# Output of a DFT surrogate for materials that may not exist (not first-principles results)

NaNb3O8 (sodium triniobate) (P2_1/m, monoclinic) by ML-DFT (r2SCAN) -> high-frequency dielectric constant ε∞ (r2SCAN) 4.33
RhBr3 (C2/m) by ML-hybrid DFT (HSE06) -> electronic dielectric constant 5.43
GaNbF6 (P-1) by ML-hybrid DFT (HSE06) -> electronic dielectric constant 2.47
LiP3H2 (Cc, monoclinic) by ML-r2SCAN+U and HSE06 -> electronic dielectric constant 5.00
Ba2Sb6O11 (C2/c, monoclinic) by ML-DFT (r2SCAN) -> electronic dielectric constant 4.20
PtLu2Se4O16 (P-1, triclinic) by ML-r2SCAN and r2SCAN+rVV10 -> electronic dielectric constant 3.09
NaLuF4 (sodium lutetium tetrafluoride) (P4_122, tetragonal) by ML-hybrid DFT (HSE06) -> electronic dielectric constant 2.08
Na2Lu4Ge8PN17 (Cm, monoclinic) by ML-DFT (r2SCAN) -> high-frequency dielectric constant ε∞ (r2SCAN) 5.24
YWN3 (R3c, rhombohedral) by ML-DFT (r2SCAN) -> high-frequency dielectric constant ε∞ (r2SCAN) 10.6
Ba6TeSe3S2 (C2/m, monoclinic) by ML-r2SCAN and r2SCAN+rVV10 -> electronic dielectric constant 4.83
SrMg2F8 (I422, tetragonal) by ML-hybrid DFT (HSE06) -> electronic dielectric constant 2.11
RbFe(SeO4)2 (C2/m, monoclinic) by ML-hybrid DFT (HSE06) -> electronic dielectric constant 2.90
ordered AgGe0.5Si0.5S2 (Pmn2_1, orthorhombic) by ML-hybrid DFT (HSE06) -> electronic dielectric constant 6.75
SrCaLaBiO6 (Pc, monoclinic) by ML-DFT (r2SCAN) -> high-frequency dielectric constant ε∞ (r2SCAN) 4.18
Bi3Ga5S12 (P21/m) by ML-DFT (r2SCAN) -> high-frequency dielectric constant ε∞ (r2SCAN) 7.52
LiMg3GaTe5 (Cmc2_1, orthorhombic) by ML-DFT (r2SCAN) -> high-frequency dielectric constant ε∞ (r2SCAN) 5.60
Cd2ScNbO6 (P2_1/c, monoclinic) by ML-DFT (r2SCAN) -> high-frequency dielectric constant ε∞ (r2SCAN) 5.26
CdCrF5 (C2/c, monoclinic) by ML-r2SCAN+U and HSE06 -> electronic dielectric constant 2.33
InRuO3 (Pnma, orthorhombic) by ML-hybrid DFT (HSE06) -> electronic dielectric constant 7.50
Sr2Co(BO3)2 (C2/m, monoclinic) by ML-PBEsol+U -> electronic dielectric constant 3.56
Ca4Ga2TiTeO12 (C2/m, monoclinic) by ML-DFT (r2SCAN) -> high-frequency dielectric constant ε∞ (r2SCAN) 4.33
NaLiGa2Te4 (I-4) by ML-hybrid DFT (HSE06) -> electronic dielectric constant 6.16
NaIr2AuF12 (I4/mcm, tetragonal) by ML-hybrid DFT (HSE06) -> electronic dielectric constant 2.87
UTiNb2O10 (Fddd, orthorhombic) by ML-DFT (r2SCAN) -> electronic dielectric constant 4.94